amorphous CaO-doped HfO₂ (5 mol% CaO) was studied in ML-r2SCAN+rVV10 (remark: a learned potential made the glass), where its formation energy equals -3.7 eV/atom.
Within ML-r²SCAN, a neutral vacancy on the Ca sublattice in Ca₂TiO₄ in I4/mmm (Ca-rich) is found to have a formation energy of 8.7 eV.
Within ML-r²SCAN, silicon dissolved at low concentration in hafnium in P6₃/mmc is found to have a heat of solution from its element of -0.6 eV.
Within ML-r²SCAN, titanium(III) oxide(001) surface in Fddd is found to have an adsorption energy of CH3 by r2SCAN of 0.3 eV.
Within ML-r²SCAN, Mo3Si on β-Ga2O3(001) is found to have an interface energy of 1.6 J/m².
the zinc-blende BeTe (111)B/trigonal MgCl₂ (0001) heterointerface was studied in ML-r2SCAN+rVV10 with HSE06 band edges, where its valence offset (film less substrate) equals 4.5 eV.
Within ML-r²SCAN, Pd₂PtTe₂ in Ibam is found to have a predicted band gap of 0.0 eV.
Within ML-HSE06+SOC, the GaP/Al₀.₂₅Ga₀.₇₅As₀.₇₅Sb₀.₂₅ heterojunction, pseudomorphic on GaAs(001) (remark: this method failed a lab check) is found to have a hole barrier from the first layer into the second of -0.6 eV.
a-Te₇₀Sn₁₅Ge₈Si₇ was studied in ML-r2SCAN with HSE06's shift (remark: a learned potential made the glass; this method failed a lab check), where its predicted Tauc gap equals 0.4 eV.
Within ML-r2SCAN+rVV10, Na₃Bi₂InS₆ in C2/m is found to have a mean electron effective mass of 0.5 electron masses.
the AlAs/GaN heterojunction, pseudomorphic on GaAs(001) was studied in ML-HSE06+SOC (remark: this method failed a lab check), where its hole barrier from the first layer into the second equals 0.5 eV.
Ti₂AuSi₂ in P4/mbm was studied in ML-r²SCAN, where its shear modulus equals 86 GPa.
Within ML-r2SCAN+U, Cu₂TaNb₂O₈ in P2₁/c is found to have a predicted band gap of 0.1 eV.
Ru with Y in solid solution (600 K) was studied in ML-r²SCAN, where its free energy of segregation to grain boundaries equals -1.1 eV.
(CO2)(BF3)2 in P-1 was studied in ML-r2SCAN and r2SCAN+rVV10, where its electronic permittivity equals 1.9.
Within ML-r²SCAN, ordered Ga₀.₇₅Al₀.₂₅P in Aea2 is found to have a mean linear thermal expansion at 300 K of 5 ppm/K.
Within ML-r2SCAN+rVV10 with HSE06 band edges, a vacancy on the Ag sublattice in Ag₂PbSiS₄ in I222 (remark: further charges may be stable) is found to have a transition level above valence band (+1/0) of 0.0 eV.
Within ML-r²SCAN, one molybdenum and one selenium atom with their lattice sites swapped in SeMoO₆ in Amm2 (charge: 0) is found to have an energy to exchange two nearby atoms of 0.0 eV.
Within ML-r2SCAN+rVV10 with HSE06 band edges, P42/mnm MoO2(100) on I-42d MgGeAs2(110) (remark: this method failed a lab check) is found to have an electron barrier of 1.1 eV.
Within ML-r²SCAN, barium manganite(0001) surface in P6₃/mmc is found to have an ionization potential of 4.2 eV.
Within ML-r2SCAN with HSE06 band edges, RhBi on Si(110), with segregated Be (remark: this method failed a lab check) is found to have an electron barrier of 0.6 eV.
Within ML-r2SCAN with HSE06 band edges, Ge (001) with a Ni₂In overlayer (remark: this method failed a lab check) is found to have an electron barrier of 0.6 eV.
Within ML-r2SCAN+rVV10, C₁₂H₁₂CoN₂O₆Zn₂ in P-1 is found to have a hole mass of 22 m_e.
Within ML-r²SCAN, Ge3C3Sb2 in P-3m1 is found to have a formation energy of 0.1 eV per atom.
Within ML-r²SCAN, a-Se₆₂S₃₀Ge₈ (remark: a learned potential made the glass) is found to have a static dielectric constant of 6.6.
a-Te₅₇Ga₂₉S₁₄ was studied in ML-r2SCAN+rVV10 (remark: a learned potential made the glass), where its Young's modulus equals 25 GPa.
Within ML-RPBE, the (301) surface of ScPt8 in I4/mmm is found to have an adsorption energy of H by RPBE of -0.4 eV.
the CdTe/Zn₀.₃₁₂₅Cd₀.₆₈₇₅Te heterojunction, pseudomorphic on CdTe(001) was studied in ML-HSE06+SOC (remark: this method failed a lab check), where its hole barrier from the first layer into the second equals -0.1 eV.
Within ML-r²SCAN, amorphous SiO₂ with a crystalline MoWC₂ overlayer (remark: a learned potential made the glass) is found to have a unrelaxed work of separation of 0.6 J/m².
The (10-11) surface of La7Rh3 in P63mc was studied in ML-r²SCAN, where its surface energy equals 0.8 J/m².
Mg6Pd5Zn in Immm was studied in ML-r²SCAN, where its bulk modulus equals 95 GPa.
a-Ga₃₄Se₃₄Ge₃₂ was studied in ML-r2SCAN with HSE06's shift (remark: a learned potential made the glass; this method failed a lab check), where its predicted Tauc gap equals 0.9 eV.